## junction between Pb₀.₅Sr₀.₅TiO₃ and Pb₀.₅Ca₀.₅ZrO₃ grown on BaHf₀.₇₅Ge₀.₂₅O₃(001)
an ML model of a dielectric-dependent hybrid+SOC results
remark: this method failed a lab check
valence band lineup (first layer measured from the second layer): -0.03 eV

## Sb₂TeSe₂(0001) [R3m] on top of tungsten diselenide (0001) [P6₃/mmc]
ML-r2SCAN+rVV10 with HSE06 band edges results
valence band lineup (film measured from the substrate): 0.05 eV

## Sc₆Ni₁₂Cu₆Ga₁₄Ge (312) [Pm3̄]
ML-r²SCAN results
work function Φ: 4.19 eV

## AgYHf2S6 [P1]
ML-r2SCAN+rVV10 results
bulk modulus B: 64 GPa